Compound & Theory & Remark & Conduction band offset E_c(second layer) − E_c(first layer) [eV] \\
\hline
CaZr0.5Ge0.5O3/Sr0.5Pb0.5Hf0.5Ti0.5O3 on GdScO3(001) & an ML model of a dielectric-dependent hybrid + SOC & this method failed a lab check & -1.58 \\
β-Al₀.₅In₀.₅GaO₃/β-Al₀.₇₅Ga₁.₂₅O₃ interface, strained to β-Al₁.₅Ga₀.₅O₃ (001) & an ML model of a dielectric-dependent hybrid + SOC & this method failed a lab check & 0.89 \\
β-Al₀.₇₅Ga₁.₂₅O₃/β-Al₀.₅In₀.₂₅Ga₁.₂₅O₃ interface, strained to β-Al₀.₂₅Ga₁.₇₅O₃ (010) & an ML model of a dielectric-dependent hybrid + SOC & this method failed a lab check & -0.58 \\
CaZrO₃/BaSnO₃ interface, strained to SrTiO₃ (001) & an ML model of a dielectric-dependent hybrid + SOC & this method failed a lab check & -2.82 \\
K0.5Ag0.5NbO3/BaZr0.5Ti0.5O3 on SrHfO3(001) & an ML model of a dielectric-dependent hybrid + SOC & this method failed a lab check & 1.01 \\
Ba₀.₅Ca₀.₅ZrO₃/La₀.₅Bi₀.₅In₀.₅Y₀.₅O₃ interface, strained to LaYO₃ (001) & an ML model of a dielectric-dependent hybrid + SOC & this method failed a lab check & -0.35 \\
KSbO₃/K₀.₅Ag₀.₅TaO₃ interface, strained to Ba₀.₅Sr₀.₅TiO₃ (001) & an ML model of a dielectric-dependent hybrid + SOC & this method failed a lab check & 2.68 \\
PbSnO₃/LaAl₀.₂₅Y₀.₇₅O₃ interface, strained to PbZr₀.₇₅Sn₀.₂₅O₃ (001) & an ML model of a dielectric-dependent hybrid + SOC & this method failed a lab check & 3.06 \\